Machine-learning estimates, not calculations

β-Ga2O3, Si_Ga-Ni_i pair
functional: ML-HSE06
complex binding energy with E_F at the conduction band's bottom: 0.02 eV

HfSiO4 [I41/amd], Br interstitial, q = +3, zircon-type
functional: ML-predicted HSE06
activation energy for migration: 1.32 eV

zinc-blende ZnTe, 1NN complex of interstitial Fe with substitutional Nb on the Zn site
functional: surrogate HSE06
remark: shallow levels aren't counted
CBM-referenced depth of ε(+2/+1): 1.73 eV

tetragonal SrTiO3, Ni_int with charge 0
functional: estimated HSE06
migration energy: 1.3 eV